Output of a DFT surrogate for materials that may not exist (not simulated directly):

antiperovskite Sr₃BiN(100) covered by tetragonal Ba₂ZnN₂(001) / ML-r2SCAN+rVV10 with HSE06 band edges / Ev(Ba₂ZnN₂) - Ev(Sr₃BiN) -0.71 eV
wolframite InNbO₄(010) covered by monoclinic ZrS₃(001) / ML-r2SCAN+rVV10 with HSE06 band edges / Ev(ZrS₃) - Ev(InNbO₄) 0.81 eV
cubic BaTe(100) covered by rock-salt LiI(100) / ML-r2SCAN+rVV10 with HSE06 band edges / Ev(LiI) - Ev(BaTe) -1.20 eV
P42/mnm SnO2(100) on P-4m2 AlInP2(100) [zincblende (110)] / ML-r2SCAN+rVV10 with HSE06 band edges / Ev(SnO₂) - Ev(AlInP₂) -2.72 eV
hexagonal WSe₂(0001) covered by cubic NaCl(100), fit 2 / ML-r2SCAN+rVV10 with HSE06 band edges / Ev(NaCl) - Ev(WSe₂) -2.52 eV
monoclinic Cu₂GeSe₃(010) covered by cubic GaSb(110) / ML-r2SCAN+rVV10 with HSE06 band edges / Ev(GaSb) - Ev(Cu₂GeSe₃) 0.26 eV
tetragonal SnO₂(100) covered by orthorhombic Ba₂ZnSb₂(011) / ML-r2SCAN+rVV10 with HSE06 band edges / Ev(Ba₂ZnSb₂) - Ev(SnO₂) 3.53 eV
I4/mcm SrS2(001) on F-43m AlSb(111)B / ML-r2SCAN+rVV10 with HSE06 band edges / Ev(SrS₂) - Ev(AlSb) -0.17 eV
tetragonal CuInS₂(110) covered by tetragonal AlInAs₂(100) [zincblende (110)], fit 2 / ML-r2SCAN+rVV10 with HSE06 band edges / Ev(AlInAs₂) - Ev(CuInS₂) 0.41 eV
cubic Si(110) covered by tetragonal Rb₂HgO₂(001), fit 3 / ML-r2SCAN+rVV10 with HSE06 band edges / Ev(Rb₂HgO₂) - Ev(Si) -0.20 eV
hexagonal CdSe(101̄0) covered by orthorhombic KCuO₂(010) / ML-r2SCAN+rVV10 with HSE06 band edges / Ev(KCuO₂) - Ev(CdSe) 0.27 eV
orthorhombic SrCaGe(001) covered by stannite Cu₂CdSnTe₄(001) / ML-r2SCAN+rVV10 with HSE06 band edges / Ev(Cu₂CdSnTe₄) - Ev(SrCaGe) -0.36 eV
α-CdP₂(100) covered by trigonal MgI₂(0001) / ML-r2SCAN+rVV10 with HSE06 band edges / Ev(MgI₂) - Ev(CdP₂) -2.22 eV
rhombohedral NaInSe₂(112̄0) covered by cubic K₂PtCl₆(111) / ML-r2SCAN+rVV10 with HSE06 band edges / Ev(K₂PtCl₆) - Ev(NaInSe₂) -1.81 eV
P-3m1 CaMg2N2(0001) on F-43m GaAs(100) / ML-r2SCAN+rVV10 with HSE06 band edges / Ev(CaMg₂N₂) - Ev(GaAs) -0.76 eV
YSe₃(001) [P2₁/m] covered by cubic CuI(110) / ML-r2SCAN+rVV10 with HSE06 band edges / Ev(CuI) - Ev(YSe₃) 0.52 eV
rock-salt LiF(100) covered by tetragonal WO₃(001) / ML-r2SCAN+rVV10 with HSE06 band edges / Ev(WO₃) - Ev(LiF) 0.35 eV
Pnma SrGd2O4(001) on I-42d CuInS2(110) / ML-r2SCAN+rVV10 with HSE06 band edges (remark: 4f levels left out) / Ev(SrGd₂O₄) - Ev(CuInS₂) -1.64 eV
monoclinic Cu₂GeS₃(010) covered by half-Heusler YNiSb(110) / ML-r2SCAN+rVV10 with HSE06 band edges / Ev(YNiSb) - Ev(Cu₂GeS₃) 0.48 eV
tetragonal BaMoO₄(001) covered by tetragonal InGaAs₂(112) [zincblende (110)] / ML-r2SCAN+rVV10 with HSE06 band edges / Ev(InGaAs₂) - Ev(BaMoO₄) 4.01 eV
P-3m1 CaI2(0001) on C2/m NiPS3(001) / ML-r2SCAN+rVV10 with HSE06 band edges / Ev(CaI₂) - Ev(NiPS₃) -0.09 eV
tetragonal BaTiO₃(100) covered by SiO₂(100) [P4₁2₁2] / ML-r2SCAN+rVV10 with HSE06 band edges / Ev(SiO₂) - Ev(BaTiO₃) -1.24 eV
rhombohedral CaUO₄(011̄2) covered by rhombohedral GeSb₂Te₄(0001) / ML-r2SCAN+rVV10 with HSE06 band edges / Ev(GeSb₂Te₄) - Ev(CaUO₄) 2.58 eV
rhombohedral KHoS₂(0001) covered by orthorhombic RuSb₂(110) / ML-r2SCAN+rVV10 with HSE06 band edges (remark: 4f levels left out) / Ev(RuSb₂) - Ev(KHoS₂) -0.26 eV